Estimated by a model fitted to DFT

Formula, Functional, Work of separation [J/m²]
tetragonal MnAl(001) deposited on cubic V3Si(111), estimated r2SCAN+rVV10, 4.3